- Sc<sub>2</sub>CuCl<sub>8</sub> [P-1, no. 2]: ML-r²SCAN+rVV10 crystal binding energy relative to isolated atoms 4.06 eV atom⁻¹
- Sn<sub>3</sub>TaZr [C2, no. 5]: ML-DFT (r2SCAN) crystal binding energy relative to isolated atoms 4.94 eV atom⁻¹